Estimated by a model fitted to DFT

ML-predicted r2SCAN+rVV10 run on film of SnSe(100) [Pnma] on ferroelectric orthorhombic HfO2(210) finished: W_sep = 0.7 J/m^2
ML-predicted r2SCAN+rVV10 run on film of tetragonal FePt(001) on trigonal MgI2(0001) (remark: this method failed a lab check: work of separation) finished: W_sep = 0.3 J/m^2